Surrogate-model predictions for possibly hypothetical materials (not simulated directly)

We ran ML-r2SCAN with HSE06's shift on amorphous Ge50Zr21Al19Si10 oxide (remark: a learned potential made the glass; this method failed a lab check) and found that its predicted Tauc gap is 5.17 eV. When a-Si19.5La16.6O63.9 is calculated with ML-r2SCAN with HSE06's shift (remark: a learned potential made the glass; this method failed a lab check), the predicted Tauc gap is 6.34 eV. When amorphous silver-indium-arsenic alloy (62 at.% Ag, 21 at.% In and 17 at.% As) is calculated with ML-r2SCAN with HSE06's shift (remark: a learned potential made the glass; this method failed a lab check), the predicted Tauc gap is 1.39 eV. When amorphous Si85Ir15 oxide is calculated with ML-r2SCAN with HSE06's shift (remark: a learned potential made the glass; this method failed a lab check), the predicted Tauc gap is 5.19 eV. We ran ML-r2SCAN with HSE06's shift on a-Si32.8Y3.2O51.2N12.8 (remark: a learned potential made the glass; this method failed a lab check) and found that its predicted Tauc gap is 5.49 eV. When a-Mg26.3Zn20Zr2.4O51.2 is calculated with ML-r2SCAN with HSE06's shift (remark: a learned potential made the glass; this method failed a lab check), the predicted Tauc gap is 3.25 eV. We ran ML-r2SCAN with HSE06's shift on a-Zr20.7Ta7.6Ga4.6O67.2 (remark: a learned potential made the glass; this method failed a lab check) and found that its predicted Tauc gap is 4.93 eV. We ran ML-r2SCAN with HSE06's shift on a-Ta24.7Bi5.4O69.9 (remark: a learned potential made the glass; this method failed a lab check) and found that its predicted Tauc gap is 4.42 eV. When amorphous indium-arsenic-selenium-sulfur (49 at.% In, 17 at.% As, 21 at.% Se and 13 at.% S) is calculated with ML-r2SCAN with HSE06's shift (remark: a learned potential made the glass; this method failed a lab check), the predicted Tauc gap is 0.67 eV. We ran ML-r2SCAN with HSE06's shift on amorphous Ge24Sn18S58 (remark: a learned potential made the glass; this method failed a lab check) and found that its predicted Tauc gap is 1.67 eV. We ran ML-r2SCAN with HSE06's shift on amorphous Nb50Hf43Ta7 oxide (remark: a learned potential made the glass; this method failed a lab check) and found that its predicted Tauc gap is 4.30 eV. We ran ML-r2SCAN with HSE06's shift on a-(La0.51Al0.49)2O3 (remark: a learned potential made the glass; this method failed a lab check) and found that its predicted Tauc gap is 5.62 eV. We ran ML-r2SCAN with HSE06's shift on a-Zn21.5Si16.2Hf2.8O59.5 (remark: a learned potential made the glass; this method failed a lab check) and found that its predicted Tauc gap is 4.17 eV. We ran ML-r2SCAN with HSE06's shift on a-Si16.5Al11.8Zr4.3B3.2O64.2 (remark: a learned potential made the glass; this method failed a lab check) and found that its predicted Tauc gap is 5.81 eV. We ran ML-r2SCAN with HSE06's shift on a-Al29Si10.7O51.3N9 (remark: a learned potential made the glass; this method failed a lab check) and found that its predicted Tauc gap is 5.43 eV. When a-Nb23.3Y4.8Ti2.1O69.7 is calculated with ML-r2SCAN with HSE06's shift (remark: a learned potential made the glass; this method failed a lab check), the predicted Tauc gap is 4.23 eV. We ran ML-r2SCAN with HSE06's shift on a-Nb16Ti11.3La4.1O68.7 (remark: a learned potential made the glass; this method failed a lab check) and found that its predicted Tauc gap is 4.17 eV. We ran ML-r2SCAN with HSE06's shift on amorphous arsenic-tellurium-selenium (27 at.% As, 54 at.% Te and 19 at.% Se) (remark: a learned potential made the glass; this method failed a lab check) and found that its predicted Tauc gap is 0.77 eV. We ran ML-r2SCAN with HSE06's shift on a-Ti21.3Ba13.5P2.6O62.6 (remark: a learned potential made the glass; this method failed a lab check) and found that its predicted Tauc gap is 4.49 eV. When amorphous Co55Hf35Al10 oxide is calculated with ML-r2SCAN with HSE06's shift (remark: a learned potential made the glass; this method failed a lab check), the predicted Tauc gap is 4.12 eV. When amorphous antimony-tellurium-selenium (48 at.% Sb, 31 at.% Te and 21 at.% Se) is calculated with ML-r2SCAN with HSE06's shift (remark: a learned potential made the glass; this method failed a lab check), the predicted Tauc gap is 0.65 eV. When a-La12.9W10.2Y8.5In2.4O66.1 is calculated with ML-r2SCAN with HSE06's shift (remark: a learned potential made the glass; this method failed a lab check), the predicted Tauc gap is 4.40 eV. When amorphous Ti34Se66 is calculated with ML-r2SCAN with HSE06's shift (remark: a learned potential made the glass; this method failed a lab check), the predicted Tauc gap is 1.77 eV. When a-Ti22.5W5.1Hf4.1O68.4 is calculated with ML-r2SCAN with HSE06's shift (remark: a learned potential made the glass; this method failed a lab check), the predicted Tauc gap is 4.00 eV. We ran ML-r2SCAN with HSE06's shift on amorphous Hf42Y36Nb22 oxide (remark: a learned potential made the glass; this method failed a lab check) and found that its predicted Tauc gap is 4.51 eV. We ran ML-r2SCAN with HSE06's shift on amorphous germanium-tellurium-selenium-sulfur (18 at.% Ge, 28 at.% Te, 39 at.% Se and 15 at.% S) (remark: a learned potential made the glass; this method failed a lab check) and found that its predicted Tauc gap is 1.16 eV. We ran ML-r2SCAN with HSE06's shift on a-Zr17.8Al9.5Hf7.6Si3O44.8N17.4 (remark: a learned potential made the glass; this method failed a lab check) and found that its predicted Tauc gap is 3.73 eV. When a-Si21.7La11.6Mg2.9O63.8 is calculated with ML-r2SCAN with HSE06's shift (remark: a learned potential made the glass; this method failed a lab check), the predicted Tauc gap is 6.51 eV. When a-Ta24.3Zr5O70.7 is calculated with ML-r2SCAN with HSE06's shift (remark: a learned potential made the glass; this method failed a lab check), the predicted Tauc gap is 4.69 eV. When amorphous Hf55Ni33Fe10Mg2 oxide is calculated with ML-r2SCAN with HSE06's shift (remark: a learned potential made the glass; this method failed a lab check), the predicted Tauc gap is 4.36 eV. When amorphous Ag59In41 oxide is calculated with ML-r2SCAN with HSE06's shift (remark: a learned potential made the glass; this method failed a lab check), the predicted Tauc gap is 1.72 eV. When amorphous Al51Hf49 oxynitride with 12% N is calculated with ML-r2SCAN with HSE06's shift (remark: a learned potential made the glass; this method failed a lab check), the predicted Tauc gap is 4.63 eV.